Machine-learning estimates, not calculations

InS (100) with a NiMnSb (110) overlayer was studied in ML-r2SCAN+rVV10 (remark: this method failed a lab check: work of separation), where its interface separation energy equals 1.3 J/m2. Fe (110) with a Co2FeAl (111) overlayer was studied in ML-r2SCAN+rVV10, where its interface separation energy equals 4.91 J/m2.